## glassy InGeSe (atomic ratio In:Ge:Se = 16:35:49)
ML-r2SCAN+rVV10 results
remark: a learned potential made the glass
formation energy E_f: -0.24 eV atom⁻¹

## non-crystalline NiCrB (atomic ratio Ni:Cr:B = 67:7:26)
ML-r2SCAN results
remark: a learned potential made the glass
formation energy E_f: -0.09 eV atom⁻¹

## glassy Sr–Ti–Ga–Sn–O (21.1 at.% Sr, 11.6 at.% Ti, 5.8 at.% Ga, 2.9 at.% Sn and 58.7 at.% O)
ML-r2SCAN+rVV10 results
remark: a learned potential made the glass
formation energy E_f: -3.03 eV atom⁻¹

## glassy Zr–Ta–O (20.1 at.% Zr, 11.3 at.% Ta and 68.6 at.% O)
ML-r2SCAN+rVV10 results
remark: a learned potential made the glass
formation energy E_f: -3.43 eV atom⁻¹

## glassy SiNOH (atomic ratio Si:N:O:H = 44:35:16:5, ρ = 2.369 g/cm³)
ML-r2SCAN+rVV10 results
remark: a learned potential made the glass
formation energy E_f: -1.23 eV atom⁻¹

## glassy Zn–In–Ga–Sn–O (24 at.% Zn, 14.2 at.% In, 4.4 at.% Ga, 1.8 at.% Sn and 55.6 at.% O)
ML-r2SCAN+rVV10 results
remark: a learned potential made the glass
formation energy E_f: -1.68 eV atom⁻¹

## glassy TaTeS (atomic ratio Ta:Te:S = 35:21:44)
ML-r2SCAN+rVV10 results
remark: a learned potential made the glass
formation energy E_f: -0.73 eV atom⁻¹

## glassy La–Ta–O (19.9 at.% La, 14.4 at.% Ta and 65.8 at.% O)
ML-r2SCAN+rVV10 results
remark: a learned potential made the glass
formation energy E_f: -3.51 eV atom⁻¹